Within ML-r2SCAN, orthorhombic CrGaAl in Cccm is found to have a log-log slope of magnetic moment versus volume of 1.47.
trigonal CaSrVF6 in P-31c was studied in ML-r²SCAN+U, where its log-log slope of magnetic moment versus volume equals 0.01.
tetragonal Ba3Ir2O7 in I4/mmm was studied in ML-r²SCAN+U, where its log-log slope of magnetic moment versus volume equals 0.77.
Eu3TaO6 in R-3 was studied in ML-r²SCAN+U, where its log-log slope of magnetic moment versus volume equals 0.05.